monoclinic Al2InP3 (Cc, No. 9), nitrogen at an interstitial site (N_i); an ML model of the study of a defect (r2SCAN, against HSE06's band edges) (remark: further charges may be stable); mid-gap defect formation energy in the most favourable chemical-potential limit 3.30 eV
trigonal CeLi2Sb2 (P-3m1, No. 164); ML-r²SCAN; ε(0) 22.5
monoclinic C5H9P3 (P21/c, No. 14); ML-HSE; estimated VBM–CBM gap 4.40 eV
monoclinic La4Mo4O24Sr4TiV3 (Pc, No. 7); ML-r2SCAN+U+rVV10; formation energy per atom -3.02 eV per atom
amorphous Zr55La25Hf20 oxide; ML-r2SCAN+rVV10 (remark: a learned potential made the glass); material density 6.45 g/cc
Mg in contact with O-terminated diamond (100); ML-r²SCAN; interfacial energy per unit area (γ_int) -5.46 J m-2
W3Ir on amorphous SiO2; ML-r²SCAN (remark: a learned potential made the glass); work of adhesion Wad for rigid separation 1.58 J m-2
amorphous Hf55Lu45 oxide; ML-r2SCAN+rVV10 (remark: a learned potential made the glass); formation energy per atom (E_form) -3.76 eV per atom